Surrogate-model predictions

Task: estimate the estimated r2SCAN+rVV10 result for the rock-salt ErAs(100)/cubic Co2MnSi(211) interface.
Answer: interfacial work of separation 2.35 J m⁻²

Task: estimate the estimated r2SCAN+rVV10 result for the tetragonal MnIr(112)/rhombohedral Bi4Se3(0001) interface.
Answer: interfacial work of separation 1.84 J m⁻²

Task: estimate the estimated r2SCAN+rVV10 result for the tetragonal Fe2B(211)/tetragonal Ta2B(211) interface.
Answer: interfacial work of separation 4.89 J m⁻²

Q: What does estimated r2SCAN+rVV10 give for the GaSe(0001) [P63/mmc]/antifluorite Mg2Si(110) interface?
A: The interfacial work of separation is 0.28 J m⁻².